Within ML-r2SCAN+rVV10 with HSE06 band edges, F on Se's site in CaSe [F-43m] (remark: further charges may be stable) is found to have a (1+/0) defect level above the top of the valence band of 3.0 eV.